# Predictions of a model fitted to DFT for possibly hypothetical materials (not calculations)

ML-r2SCAN+rVV10 with HSE06 band edges run on orthorhombic Na2PtO2 (011) deposited on cubic Mg2Sn (111) finished: valence offset (film less substrate) = -2.48 eV
ML-r2SCAN+rVV10 with HSE06 band edges run on cubic Cu3TaS4 (110) deposited on tetragonal CuBSe2 (103) finished: valence offset (film less substrate) = -0.60 eV
ML-r2SCAN+rVV10 with HSE06 band edges run on hexagonal LaBr3 (10-10) deposited on hexagonal BN (0001) finished: valence offset (film less substrate) = -1.04 eV
ML-r2SCAN+rVV10 with HSE06 band edges run on Fm-3m SrS(100) on P4/nmm LaCuOSe(101) finished: valence offset (film less substrate) = -1.21 eV